* BaSrO3 in C2/m: ML-r²SCAN shifted to the HSE06 gap direct absorption at 589 nm 0 per μm
* Cs3KSb2O5 in Cm: ML-r²SCAN+rVV10 shifted to the HSE06 gap direct absorption at 589 nm 0 per μm
* MoMgPt in Imm2: ML-DFT (r2SCAN) lowest plasmon 14 eV
* Sb2F5 in Im-3m: ML-DFT (r2SCAN) isochoric specific heat at 298 K 0.47 J/(g K)